Formula, Symmetry, Theory, Remark, Predicted bandgap energy [eV]
CsBSi₇Te₁₂, "P1, triclinic", ML-HSE06, -, 2.38
CsBiTe, "P4/nmm, tetragonal", ML-HSE06 with spin-orbit coupling, -, 0.00
RbErMgCl₆, "P312, trigonal", ML-HSE06, 4f levels left out, 6.77
HgZn2Te3, Imm2, ML-HSEsol, -, 1.38
HgIn₂S₂, "P2₁/m, monoclinic", ML-HSE06, -, 0.07
Al11V4O24, R3, ML-HSE06, -, 2.17
HfTa2W4, P63/mmc, ML-HSE06, -, 0.00
Sm₂(C₃H₂O₆)₃·6H₂O, "R32, rhombohedral", ML-HSE06, 4f levels left out, 5.86
Be₇SiN₆, "P2₁/c, monoclinic", ML-HSE06, -, 5.08
F₄MnFe₃(BS₃)₄, "P1, triclinic", ML-HSE06, -, 0.85
Ca4GeN4, I4mm, ML-HSE06, -, 2.21
Ge2WF8, P-1, ML-HSE06, -, 2.36
Al₂H₄Pt₂NF₁₅, "Cc, monoclinic", ML-HSE06, -, 3.97
tricalcium tungstate, "R3, rhombohedral", ML-GW (G0W0@r2SCAN), -, 5.60
Ti₁₆Os₃Ni₃Te₂, "C2/m, monoclinic", ML-HSE06+D3, -, 0.00
Y₂ZnF₈, "C2/m, monoclinic", ML-HSE06, -, 8.22
C₁₁H₁₄ClN₃O₃S, "P1̄, triclinic", ML-HSE06, -, 3.86
RbScTe₂, "P3̄1m, trigonal", ML-HSE06, -, 1.55
TiBiAsS5O5, P-1, ML-HSE06, -, 2.30
C₁₁H₁₆V₂O₂SiW, "P1̄, triclinic", ML-HSE06, -, 2.94
RbTaW₂Se₆, "F4̄3c, cubic", an ML model of an optimally tuned hybrid with spin-orbit coupling, -, 1.70
BeCN₂, "R3̄m, rhombohedral", ML-HSE06, -, 3.96
molybdenum difluoride dioxide, "P6₃, hexagonal", ML-HSE06, -, 4.72
SrFe₄(PO₄)₂(SO₄)₄, "P1̄, triclinic", ML-HSE06, -, 3.46
Cd₃Te₂S, "P1̄, triclinic", ML-HSE06+D3, -, 1.58
BaY₂Te₄, "Pnma, orthorhombic", ML-DD-r2SCANH with spin-orbit coupling, -, 1.56
Sr3NbO6, Cm, ML-HSE06, -, 2.27
SrAgF₆, "R3̄m, rhombohedral", ML-HSE06, -, 0.00
Sr₂₉La₂O₃₂, "C2/m, monoclinic", ML-HSE06, -, 4.73
KPrCd2S4, P-3m1, ML-HSE06, 4f levels left out, 2.81
hafnium tetrachloride, "P2/c, monoclinic", ML-HSE06, -, 5.27
C₆H₁₈Cl₄P₂Re, "P2₁/c, monoclinic", ML-HSE06, -, 3.13